Machine-learning estimates for possibly hypothetical materials (not first-principles results).

crystal  space group  case  functional  remark  result
lithium indium oxide (LiInO2)  R-3m, #166  (0001) facet  ML-DFT (r2SCAN)  -  surface energy 0.70 J/m²
TiCu2Al deposited on ZnS(110)  -  -  ML-r2SCAN with HSE06 band edges  this method failed a lab check  electron barrier 1.20 eV
β-In0.25Ga1.75O3/β-Al0.75Ga1.25O3 on β-Al0.5Ga1.5O3(010)  -  -  an ML model of a dielectric-dependent hybrid + SOC  this method failed a lab check  electron barrier from the first layer into the second 1.07 eV
AlZnAsSe  Pmm2, #25  -  ML-DFT (r2SCAN)  -  shear modulus 36.7 GPa